# Predictions of a model fitted to DFT for materials that may not exist (not calculations)

Crystal; Space group; System; Theory; Remark; Result
Ca9TiAl6O20; Cc; -; ML-r²SCAN; -; conduction-band effective mass 7 m_e
amorphous SiO2/HfO2 with an oxide layer of 75% Al and 25% Y; -; -; ML-r²SCAN; "a learned potential made the glass; this method failed a lab check; the HfO2 is largely crystalline"; Vth change -0.02 V
Ca4SiN4; P21/c; Se on N's site; ML-r2SCAN with HSE06 band edges; further charges may be stable; (0/1+) charge transition level above the VBM 2.4 eV
tetragonal TiMgNa2S4; I-42m; -; ML-r2SCAN+rVV10; -; rigidity modulus 12 GPa
Al(111) in contact with diamond-type C(110); -; -; ML-r2SCAN+rVV10; this method failed a lab check; work of separation 3.9 J m⁻²
monoclinic SnCs2Te2Se; C2/m; -; ML-DD-r2SCANH with spin-orbit coupling; -; estimated band gap Eg 2.9 eV
rhombohedral Cr2ScGeS6; R3; -; ML-r2SCAN+rVV10; -; rigidity modulus 43 GPa
Tl2MnBr3F; Immm; -; ML-r2SCAN+U; -; effective hole mass 1.6 m_e